Properties predicted by machine learning for real and hypothetical materials

Calculations on YbCu (Pm-3m, No. 221) with ML-DFT-r2SCAN yield a N(EF) with SOC of 1.8 per eV per atom.